Compound & Symmetry & Theory & Electron polaron binding energy E$_p$ [meV] \\
\hline
SnInSe & Cm & ML-r2SCAN+rVV10 and r2SCAN & 8 \\
PtSe6Br2 & P-1 & ML-r2SCAN+rVV10 and r2SCAN & 9 \\
SrNaFrI$_2$BrF & C2/m & ML-r2SCAN+rVV10 and r2SCAN & 59 \\
Pb$_2$TlSbO$_4$ & Pmn2$_1$ & ML-r²SCAN & 63 \\
PdTaS$_6$Br$_5$ & Pc & ML-r2SCAN+rVV10 and r2SCAN & 34 \\
Cd$_3$CaLi$_3$Sr$_2$B$_3$Se$_{12}$ & P1 & ML-r2SCAN+rVV10 and r2SCAN & 39 \\
InNiTeSe & Cc & ML-r²SCAN & 9 \\
Ca$_3$GeO$_5$ & P6$_3$mc & ML-r²SCAN & 144 \\
K$_2$OH$_4$ & P$\bar{3}$ & ML-r²SCAN & 191 \\
SeCl$_2$O$_6$ & C2/c & ML-r2SCAN+rVV10 and r2SCAN & 195 \\
BaTiGeO5 & P21/c & ML-r²SCAN & 261 \\
GeH$_{12}$C$_{12}$I$_2$N$_2$Cl$_2$ & C2/m & ML-r2SCAN+rVV10 and r2SCAN & 71 \\